Ba0.5Pb0.5HfO3/PbSn0.5Ti0.5O3 on Ba0.5Sr0.5HfO3(001) by an ML model of a dielectric-dependent hybrid+SOC (remark: this method failed a lab check) => electron barrier from the first layer into the second -1.0 eV
Ti3Zn3N (Fd-3m), (210) facet by ML-r²SCAN => work function 3.8 eV
Ba2CeTcO6 (Fm-3m) by ML-r2SCAN+U and PBEsol+U => static permittivity 31
YZrAs (I4/mmm), (112) facet by ML-r²SCAN => surface energy 1.3 J/m2
GaAs0.0625P0.9375/In0.25Al0.75As on GaAs(001) by ML-HSE06+SOC (remark: this method failed a lab check) => electron barrier from the first layer into the second 0.1 eV
Na2CuAs (Cmcm), (100) facet by ML-r2SCAN+rVV10 => ionization energy 2.4 eV
NpTaO4 (C2/c) by ML-r2SCAN, with HSE06's ε∞ => static permittivity 23
amorphous Ge–As–S (44 at.% Ge, 29 at.% As and 27 at.% S) by ML-r2SCAN+D3 (remark: a learned potential made the glass) => formation energy 0.0 eV/atom
Cu2GeSe3 (010) on GdTaO4 (001) by ML-r2SCAN+rVV10 (remark: this method failed a lab check) => work of separation 0.8 J/m²
AlSb (110) on AuBr (001) by ML-r2SCAN+rVV10 (remark: this method failed a lab check) => work of separation 0.2 J/m²
amorphous SiC (atomic ratio Si:C = 47:53, mass density 2.292 g cm⁻³) by ML-r²SCAN (remark: a learned potential made the glass) => static dielectric constant 12
BeAl2O4 (100) on top of ZnTe (111)A, coincidence cell 3 by ML-r2SCAN+rVV10 with HSE06 band edges => valence offset (film less substrate) -2.8 eV
Mg5Al4VAu5 (Cmcm) by ML-r²SCAN => plasma frequency 3.5 eV
amorphous Ga–As–S (12 at.% Ga, 12 at.% As and 76 at.% S) by ML-r2SCAN+D3 (remark: a learned potential made the glass) => formation energy -0.1 eV/atom
Ag8Al7CrF32 (P-1) by ML-r²SCAN => shear modulus 24 GPa
Y6SnSb2 (P-62m) by ML-r2SCAN+rVV10 => bulk modulus 65 GPa